Machine-learning estimates, not calculations

At the surrogate hybrid DFT (HSE06) level, a complex of a substitutional Ge impurity at the Si site and an interstitial Cr atom (Ge_Si–Crᵢ) in 4H-SiC shows an association energy (energy cost of separating the pair) for Ge_Si× + Crᵢ′ ⇌ (Ge_Si-Crᵢ)′ of -0.02 eV.

According to estimated hybrid DFT (HSE06), a complex of a substitutional Ta impurity at the Zr site and an interstitial Be atom (Ta_Zr–Beᵢ) in monoclinic ZrO₂ [P2₁/c, #14] (remark: shallow levels aren't counted) has a (+/3+) charge transition level above the VBM of 4.02 eV.